# Output of a DFT surrogate for known or invented materials (not calculations)

When MoSi2 on AlGaN2(000-1) is calculated with ML-r²SCAN, the interfacial energy per unit area (γ_int) is 1.9 J/m².
When AlGaN2(10-10) contacted by Er3Si5 is calculated with ML-r²SCAN, the interfacial energy per unit area (γ_int) is 0.2 J/m².
We ran ML-r²SCAN on Si(110) contacted by YGa6, with Ga segregation and found that its interfacial energy per unit area (γ_int) is 0.5 J/m².
When InGaP2(001) contacted by AuSn is calculated with ML-r²SCAN, the interfacial energy per unit area (γ_int) is 0.6 J/m².